Surrogate-model predictions

Crystal	Theory	Remark	Result
cubic ZrRh<sub>3</sub>(111) deposited on cubic HoMg(110)	surrogate r²SCAN+rVV10	-	work of separation per unit area 3.47 J m⁻²
Immm Nb3B4(101) on P63/mmc Ho(10-11)	surrogate r²SCAN+rVV10	-	work of separation per unit area 3.95 J m⁻²
cubic strontium telluride (100) deposited on tetragonal magnesium tantalate (100)	surrogate r²SCAN+rVV10	-	work of separation per unit area 0.8 J m⁻²
hexagonal zirconium(0001) deposited on orthorhombic zirconium disilicide (010)	surrogate r²SCAN+rVV10	-	work of separation per unit area 4.51 J m⁻²
P42/mnm MoO2(100) on Fd-3m LaPt2(111)	surrogate r²SCAN+rVV10	-	work of separation per unit area 2.96 J m⁻²
cubic trichromium silicide (111) deposited on hexagonal Ti<sub>2</sub>GaC(0001)	surrogate r²SCAN+rVV10	-	work of separation per unit area 5.1 J m⁻²
Cd(0001) on Cu2O(111) (cuprite structure)	surrogate r²SCAN+rVV10	this method failed a lab check: a work of adhesion's change between two substrates	interface separation energy 1.23 J m⁻²
hexagonal YCu<sub>5</sub>(10-10) deposited on tetragonal lead chlorofluoride (001)	surrogate r²SCAN+rVV10	this method failed a lab check: work of separation	work of separation per unit area 0.78 J m⁻²
cubic Co<sub>2</sub>MnGa(110) deposited on cubic niobium(111)	surrogate r²SCAN+rVV10	-	work of separation per unit area 4.13 J m⁻²
Fm-3m Cu(100) on P-3m1 Ti2O(01-11)	surrogate r²SCAN+rVV10	-	work of separation per unit area 2.9 J m⁻²
hexagonal molybdenum phosphide (0001) deposited on hexagonal chromium aluminum carbide (10-10)	surrogate r²SCAN+rVV10	-	work of separation per unit area 3.17 J m⁻²
orthorhombic scandium digermanide (021) deposited on orthorhombic Nb<sub>5</sub>B<sub>6</sub>(010)	surrogate r²SCAN+rVV10	-	work of separation per unit area 3.89 J m⁻²
tetragonal rubidium tetrafluoroaluminate (100) deposited on tetragonal SrAu<sub>2</sub>O<sub>4</sub>(100)	surrogate r²SCAN+rVV10	-	work of separation per unit area 1.24 J m⁻²
Fm-3m Ni(111) on P-3m1 Ag2BaS2(10-11)	surrogate r²SCAN+rVV10	this method failed a lab check: work of separation	work of separation per unit area 1.4 J m⁻²
rhombohedral bismuth telluride (0001) deposited on orthorhombic yttrium orthoaluminate (001)	surrogate r²SCAN+rVV10	-	work of separation per unit area 0.32 J m⁻²
tetragonal copper indium sulfide (101) deposited on hexagonal lithium niobite (0001)	surrogate r²SCAN+rVV10	-	work of separation per unit area 0.79 J m⁻²
cubic vanadium(111) deposited on trigonal discandium carbide (0001)	surrogate r²SCAN+rVV10	-	work of separation per unit area 2.8 J m⁻²
rhombohedral RbLaS2 (0001)/rhombohedral Bi2Te3 (0001)	surrogate r²SCAN+rVV10	-	work of separation per unit area 0.23 J m⁻²
tungsten(100) [Im-3m] deposited on monoclinic zirconium tritelluride (001)	surrogate r²SCAN+rVV10	-	work of separation per unit area 2.24 J m⁻²
rhodium(001) coating on wolframite-type magnesium tungstate (−111)	surrogate r²SCAN+rVV10	this method failed a lab check: a work of adhesion's change between two substrates	interface separation energy 1.26 J m⁻²
cubic TmAu(110) deposited on orthorhombic lanthanum indate (100)	surrogate r²SCAN+rVV10	this method failed a lab check: work of separation	work of separation per unit area 2.28 J m⁻²
I4/mmm ZrAl3(001) on Immm V3B4(110)	surrogate r²SCAN+rVV10	-	work of separation per unit area 3.33 J m⁻²
hexagonal AuSn(10-10) deposited on tetragonal zirconium dihydride (101)	surrogate r²SCAN+rVV10	-	work of separation per unit area 1.46 J m⁻²
orthorhombic barium cerate (010) deposited on cubic lanthanum phosphide (100)	surrogate r²SCAN+rVV10	-	work of separation per unit area 1.44 J m⁻²
cubic ruthenium aluminide (100) deposited on tetragonal ruthenium dioxide (100)	surrogate r²SCAN+rVV10	-	work of separation per unit area 3.74 J m⁻²
orthorhombic barium zinc oxysulfide (011) deposited on orthorhombic bismuth oxysulfide (021)	surrogate r²SCAN+rVV10	-	work of separation per unit area 1.08 J m⁻²
tetragonal Ir<sub>3</sub>Si(001) deposited on hexagonal zirconium monotelluride (10-10)	surrogate r²SCAN+rVV10	-	work of separation per unit area 2.24 J m⁻²
orthorhombic Ba<sub>2</sub>ZnAs<sub>2</sub>(010) deposited on orthorhombic phosphorus(010)	surrogate r²SCAN+rVV10	-	work of separation per unit area 0.6 J m⁻²
monoclinic zirconium tritelluride (001) deposited on trigonal beryllium fluoride (10-11)	surrogate r²SCAN+rVV10	this method failed a lab check: work of separation	work of separation per unit area 0.25 J m⁻²
P63mc Ru7B3(0001) on R-3m TlSbTe2(0001)	surrogate r²SCAN+rVV10	this method failed a lab check: work of separation	work of separation per unit area 1.91 J m⁻²
cubic YPt<sub>3</sub>(110) deposited on cubic ScPt(110)	surrogate r²SCAN+rVV10	-	work of separation per unit area 4.12 J m⁻²
cubic iron rhodium (100) deposited on cubic calcium pyrotantalate (100)	surrogate r²SCAN+rVV10	this method failed a lab check: work of separation	work of separation per unit area 1.48 J m⁻²